Calculated results with some random noise added

When Al on Ga's site next to interstitial O in β-Ga2O3 (C2/m) is calculated with approximate HSE06, the binding energy (positive if bound) for Al(Ga)⁰ + O(i)¹⁺ -> (Al(Ga)–O(i))¹⁺ is 0.26 eV. When S(N)-F(i) in wurtzite gallium nitride (No. 186) is calculated with approximate HSE06 (remark: F_i can rearrange into a lower defect), the binding energy (positive if bound) for S(N)¹⁺ + F(i)¹⁻ -> (S(N)–F(i))⁰ is 0.42 eV. We ran approximate HSE06 on C(O)-Sn(Hf) in monoclinic hafnium oxide and found that its binding energy (positive if bound) for C(O)²⁺ + Sn(Hf)⁰ -> (C(O)–Sn(Hf))²⁺ is 1.37 eV. When N(P)-H(i) in zinc-blende indium phosphide is calculated with approximate HSE06, the binding energy (positive if bound) for N(P)⁰ + H(i)¹⁺ + e⁻ -> (N(P)–H(i))⁰ is 1.52 eV.